crystal	symmetry	method	maximum ρλ over the transport axes [×10⁻¹⁶ Ω m²]
FeIr5	C2/m	ML-r²SCAN	14.0
triclinic Pt<sub>60</sub>Ga<sub>3</sub>In<sub>2</sub>Al<sub>15</sub>	P1, triclinic	ML-r²SCAN	25.6
tetragonal ZnAu<sub>5</sub>Cu<sub>2</sub>	I4/mmm, tetragonal	ML-r²SCAN	10.4
tetragonal MoMnNbTi	P4mm, tetragonal	ML-r²SCAN	23.0
Ba4Zn4CrGa5Ir2	Cm	ML-r²SCAN	73
tetragonal Ga<sub>4</sub>AgCu<sub>3</sub>Ba<sub>2</sub>	P-4m2, tetragonal	ML-r²SCAN	28.0
Rh6In5Mg	Cmmm	ML-r²SCAN	23.0
hexagonal Pd<sub>4</sub>Co<sub>6</sub>In<sub>45</sub>La<sub>5</sub>	P6/mmm, hexagonal	ML-r²SCAN	39.5
tetragonal Pt<sub>3</sub>IrCo<sub>12</sub>	P4/mmm, tetragonal	ML-r²SCAN	10.7
monoclinic Ga<sub>2</sub>Au<sub>4</sub>Sr<sub>3</sub>	C2/m, monoclinic	ML-r²SCAN	32.5
monoclinic Sc<sub>2</sub>Pt<sub>3</sub>Ru<sub>2</sub>	C2/m, monoclinic	ML-r²SCAN	22.0
hexagonal PtNdSb	P6<sub>3</sub>mc, hexagonal	ML-r²SCAN	69
orthorhombic Pt<sub>6</sub>PdGe	Fmmm, orthorhombic	ML-r²SCAN	11.0
orthorhombic Pt<sub>2</sub>Ta<sub>3</sub>B<sub>4</sub>	Immm, orthorhombic	ML-r²SCAN	28.5
BaIr2Fe2	P4/nmm	ML-r²SCAN	112
hexagonal Al<sub>2</sub>RhY<sub>6</sub>	P-62m, hexagonal	ML-r²SCAN	50
tetragonal Ru<sub>4</sub>NbY<sub>3</sub>	P4/mmm, tetragonal	ML-r²SCAN	17.0
orthorhombic V<sub>3</sub>ZnSc<sub>2</sub>	Fmmm, orthorhombic	ML-r²SCAN	34.1
Ag3SbTe	Pmc21	ML-r²SCAN	146
monoclinic Pd<sub>3</sub>BiIn<sub>2</sub>Zn<sub>8</sub>La<sub>2</sub>	Cm, monoclinic	ML-r²SCAN	38.4
orthorhombic Rh<sub>4</sub>Cu<sub>9</sub>Mg<sub>4</sub>Ca<sub>3</sub>	Cmcm, orthorhombic	ML-r²SCAN	26.7
tetragonal Sn<sub>2</sub>Ru<sub>2</sub>Ba	I4/mmm, tetragonal	ML-r²SCAN	41.1
Ba4GeP9Ru3Rh3	Amm2	ML-r²SCAN	80
Bi3Te4	C2/m	ML-r2SCAN+rVV10	73
hexagonal Ni<sub>5</sub>CuFeV<sub>8</sub>Sb<sub>5</sub>	P-6m2, hexagonal	ML-r²SCAN	48.8
tetragonal Ru<sub>3</sub>Ti<sub>2</sub>Ni	P4/mmm, tetragonal	ML-r²SCAN	21.3
tetragonal Hf<sub>3</sub>Ca<sub>5</sub>O	I4/mcm, tetragonal	ML-r²SCAN	65
LaNi4Pt	P-6m2	ML-r²SCAN	15.8
orthorhombic Ga<sub>4</sub>PdNiY<sub>2</sub>	Amm2, orthorhombic	ML-r²SCAN	26.1
hexagonal Ba<sub>2</sub>SbS	P-6m2, hexagonal	ML-r2SCAN+rVV10	408
Mg3AgPt12	P4/mmm	ML-r²SCAN	11.0
tetragonal Ir<sub>2</sub>NiFe	I-4m2, tetragonal	ML-r²SCAN	14.6